ML-r2SCAN+rVV10 gives a barium magnesium fluoride (010) [Cmc2_1]/dicopper tin trisulfide (010) [Cc] junction (remark: this method failed a lab check) an ideal work of separation (W_sep) of 0.50 J/m2.